Within ML-r²SCAN, Bi2Zr2O5Se2 (space group I4/mmm, tetragonal) is found to have a hole polaron binding of 78 meV.
Within ML-r²SCAN, MgGa2Sb2O7 (10-14) (space group R32, rhombohedral) is found to have a tensile surface stress averaged over directions of 0.00 N/m.
CaGeInAl (space group P21/m, monoclinic) was studied in ML-r²SCAN, where its resistivity times mean free path equals 28.6 ×10⁻¹⁶ Ω m².
Ba3Nb2O2(AsO4)4 (space group P-1, triclinic) was studied in ML-r²SCAN, where its birefringence equals 0.084.
Within ML-r²SCAN+U, Sc2V4O9 (space group Cc) is found to have a vibrational free energy (600 K) of -24 meV/atom.
Within ML-r²SCAN, Ca5V4O15 (space group P-3c1, trigonal) is found to have a formation energy with spin-orbit coupling of -3.03 eV/atom.
Y9Sb5O5 (space group P4/n) was studied in ML-r²SCAN+rVV10, where its elastic constant (C44) equals 29.0 GPa.
Within ML-r²SCAN, Hf2Ir (space group I4/mcm, tetragonal) is found to have a Young's modulus of 99 GPa.